Surrogate-model predictions

{"compound": "4H-CSi", "system": "F interstitial defect neighboring a N interstitial defect", "method": "surrogate HSE06", "remark": "shallow levels aren't counted", "(0/+) thermodynamic transition level above the valence band edge [eV]": 0.92}